## orthorhombic PtSi(011) contact to tetragonal ZrO2(001), fit 2
ML-r2SCAN+rVV10 with HSE06 band edges results
remark: this method failed a lab check
electron injection barrier: 0.99 eV

## orthorhombic WP2(021) contact to cubic Dy2O3(110)
ML-r2SCAN+rVV10 with HSE06 band edges results
remark: this method failed a lab check; 4f levels left out
electron injection barrier: 2.10 eV

## cubic Nb3Ge(100) contact to rhombohedral KLaS2(0001)
ML-r2SCAN+rVV10 with HSE06 band edges results
remark: this method failed a lab check
electron injection barrier: 0.83 eV

## cubic TbMg(110) contact to tetragonal HfSiO4(100)
ML-r2SCAN+rVV10 with HSE06 band edges results
remark: this method failed a lab check; 4f levels left out
electron injection barrier: 1.82 eV

## orthorhombic LaRh(010) contact to orthorhombic LaYO3(110), fit 4
ML-r2SCAN+rVV10 with HSE06 band edges results
remark: this method failed a lab check
electron injection barrier: 2.36 eV

## cubic Pt(111) contact to trigonal GaAsO4(0001)
ML-r2SCAN+rVV10 with HSE06 band edges results
remark: this method failed a lab check
electron injection barrier: 1.47 eV

## Pm-3m YMg(100) on P4/nmm BiOBr(001)
ML-r2SCAN+rVV10 with HSE06 band edges results
remark: this method failed a lab check
electron injection barrier: -0.44 eV

## Pm-3m CuAu3(110) on P63/mmc MoTe2(0001)
ML-r2SCAN+rVV10 with HSE06 band edges results
remark: this method failed a lab check
electron injection barrier: 0.35 eV

## cubic Cu(111) contact to orthorhombic KO(111), fit 2
ML-r2SCAN+rVV10 with HSE06 band edges results
remark: this method failed a lab check
electron injection barrier: 3.37 eV

## hexagonal Ru(10-10) contact to cubic Gd2Sn2O7(110)
ML-r2SCAN+rVV10 with HSE06 band edges results
remark: this method failed a lab check; 4f levels left out
electron injection barrier: 1.41 eV

## orthorhombic AuSn4(010) contact to cubic CrN(100)
ML-r2SCAN+rVV10 with HSE06 band edges results
remark: this method failed a lab check
electron injection barrier: 0.56 eV

## hexagonal Tl(0001) contact to BaN3(100) [P-42_1m]
ML-r2SCAN+rVV10 with HSE06 band edges results
remark: this method failed a lab check
electron injection barrier: 0.93 eV

## hexagonal WC(10-10) contact to tetragonal LaCuOS(001)
ML-r2SCAN+rVV10 with HSE06 band edges results
remark: this method failed a lab check
electron injection barrier: 2.23 eV

## cubic Al(111) contact to trigonal SiO2(10-10)
ML-r2SCAN+rVV10 with HSE06 band edges results
remark: this method failed a lab check
electron injection barrier: 3.09 eV

## hexagonal NbN(10-10) contact to hexagonal CaAgAs(10-10)
ML-r2SCAN+rVV10 with HSE06 band edges results
remark: this method failed a lab check
electron injection barrier: 0.12 eV

## Fm-3m NbN(100) on R-3 CrCl3(0001)
ML-r2SCAN+rVV10 with HSE06 band edges results
remark: this method failed a lab check
electron injection barrier: 0.96 eV

## Fm-3m Al(111) on Pm-3m BaSnO3(100)
ML-r2SCAN+rVV10 with HSE06 band edges results
remark: this method failed a lab check
electron injection barrier: -0.62 eV

## cubic LaMg3(111) contact to rhombohedral TeO3(0001), fit 2
ML-r2SCAN+rVV10 with HSE06 band edges results
remark: this method failed a lab check
electron injection barrier: -0.35 eV

## hexagonal Ti2InN(0001) contact to tetragonal Sm2O2Te(102)
ML-r2SCAN+rVV10 with HSE06 band edges results
remark: this method failed a lab check; 4f levels left out
electron injection barrier: 0.17 eV

## monoclinic Pt6Si5(001) contact to tetragonal NiF2(100)
ML-r2SCAN+rVV10 with HSE06 band edges results
remark: this method failed a lab check
electron injection barrier: 2.68 eV

## tetragonal Sr2Nb5O9(001) contact to rhombohedral KTbS2(10-14)
ML-r2SCAN+rVV10 with HSE06 band edges results
remark: this method failed a lab check; 4f levels left out
electron injection barrier: 0.86 eV

## cubic AuZn(100) contact to tetragonal Ga2Te5(100)
ML-r2SCAN+rVV10 with HSE06 band edges results
remark: this method failed a lab check
electron injection barrier: 0.77 eV

## Fm-3m Al(110) on I4/mmm Ba4Sb2O(001)
ML-r2SCAN+rVV10 with HSE06 band edges results
remark: this method failed a lab check
electron injection barrier: 0.24 eV

## Fm-3m Au(111) on Pna21 MgSiN2(100)
ML-r2SCAN+rVV10 with HSE06 band edges results
remark: this method failed a lab check
electron injection barrier: 3.54 eV